- MoTi4 [C2/m, no. 12]: ML-r2SCAN plasma energy ħω_p 3.1 eV
- amorphous ZrO2–crystalline HfN interface, with 4.5 O/nm² at the interface: ML-r2SCAN (remark: a learned potential made the glass; this method failed a lab check) EWF 3.7 eV
- Ir2AlMn5Ta2C6 [P-3m1, no. 164]: ML-r2SCAN bulk modulus K 218 GPa
- C(0001) (P6_3/mmc) grown on GaP(111)B (F-43m): ML-r²SCAN+rVV10 (remark: this method failed a lab check) interface separation energy 0.3 J m⁻²
- Sc2AlN3 [P-3m1]: ML-r2SCAN electronic dielectric permittivity εel (r2SCAN meta-GGA) 8
- Ca4As2O(001) (I4/mmm) grown on Ga2O3(01-12) (R-3c): ML-r²SCAN+rVV10 (remark: this method failed a lab check) interface separation energy 1.4 J m⁻²
- FeCrSb4 [P2/m, no. 10], neutral Sb-site vacancy, Sb-rich growth conditions: ML-r2SCAN E_f 1.7 eV
- actinium chloride [P6_3/m, no. 176], Hf dopant on an Ac site: ML-r²SCAN+rVV10 with HSE06 band edges (remark: further charges may be stable) (+1/0) thermodynamic transition level above the valence band edge 3.9 eV
- amorphous Sc41Si27Sr22Ti10 oxide: ML-HSE06 (remark: a learned potential made the glass) predicted electronic gap counting tail states 4.9 eV
- ScRu/6H-SiC(0001): ML-r2SCAN interfacial energy σ 1.1 J m⁻²
- RhSc3S6 [R-3, no. 148]: ML-HSE06 predicted VBM–CBM gap 1.8 eV
- BaPb2Ti2O7 [Imm2], interstitial O, in the growth that favours it most: ML-r²SCAN with HSE06 band edges (remark: further charges may be stable) formation energy for EF in the middle of the band gap 1.5 eV
- amorphous Hf59Ti32H9 oxide: ML-r²SCAN+rVV10 (remark: a learned potential made the glass) E_form -3.5 eV per atom
- melt-quenched amorphous Hf0.72Ti0.24Al0.04Ox: ML-r2SCAN (remark: a learned potential made the glass) DC dielectric constant 21
- WO2(100) (tugarinovite structure)–Ni(001) interface: ML-r²SCAN+rVV10 (remark: this method failed a lab check) work of interfacial separation per unit area 2.4 J m⁻²
- Y0.5Bi0.5ScO3/Y0.5Bi0.5GaO3 interface, (001) orientation, at the in-plane lattice constant of PbZr0.25Ti0.75O3: an ML model of a dielectric-dependent hybrid + SOC (remark: this method failed a lab check) conduction band step from Y0.5Bi0.5ScO3 to Y0.5Bi0.5GaO3 0.0 eV